| crystal | symmetry | system | theory | remark | result |
|---|---|---|---|---|---|
| Sc5Al6Zn5Ni4 | P4/mmm | - | ML-DFT-r2SCAN | - | plasma frequency 3.23 eV |
| MoAg2 | Immm | neutral silver vacancy (VAg), Ag-rich | ML-DFT-r2SCAN | - | defect formation energy 1.06 eV |
| Y4SnTe5 | I4/mmm | - | ML-r2SCAN+rVV10 | - | energy of formation -1.46 eV per atom |
| amorphous S73Ti27 oxynitride with 54% N | - | - | ML-r2SCAN with HSE06's shift | a learned potential made the glass; this method failed a lab check | estimated Tauc gap 2.85 eV |